Estimates, from a fitted model

# ML-estimated formation energy [eV/atom]; ML-estimated thermal conductivity [W/mK]; ML-estimated Debye temperature θ_D [K]; ML-estimated hardness [gigapascals]; ML-estimated volume per atom [Å³ per atom]
CeSiRuC -0.67 7.7 346 7.5 16.1
bromine(I) chloride -0.12 1.2 128 0.46 31
Cs3Na(CrO4)2 -2.10 1.3 234 2.1 19.1
Sn5S2I6 -0.49 0.44 135 0.51 34
Ti3C2 -0.90 28 709 14 12.0
HfMg -0.01 29 259 1.5 22
Pd0.75Mn0.25Si (Pnma) -0.49 12 393 7.0 14.0
strontium silicofluoride -3.81 2.7 368 2.5 12.1
NaAgSe -0.68 0.78 215 0.55 22
K3AlO3 -2.32 1.7 353 2.7 17.5
TaAsS -0.81 6.2 329 6.7 17.6
AgHfSi -0.52 13 344 6.1 17.1
Ta2Fe3Cu3O11 -1.95 2.6 400 7.4 11.2
Bi2(TeO4)3 -1.17 3.1 363 6.3 13.2
BeN6 0.33 6.5 332 2.1 13.4
Nb3Ge2 -0.51 14 432 9 16.6
TeCl4S -0.39 1.0 143 0.75 30
AuIO -0.11 1.3 138 1.8 23
lead disulfide -0.36 1.5 206 1.6 24
Cs2MoP6O18 -2.41 2.7 347 5.4 15.2
CeP13 -0.32 4.6 349 4.5 20
zirconium(II) fluoride -3.28 7.0 382 7.5 13.1
Li8Be6Nb6O25 -2.83 2.6 584 8 10.3
Mg3Cr3Ru2O16 -1.90 3.3 444 6.5 12.5